{"formula": "K4P2S6", "sg": "R32", "xc": "ML-r2SCAN meta-GGA", "vibrational Helmholtz free energy at 200 K [meV per atom]": 14.8}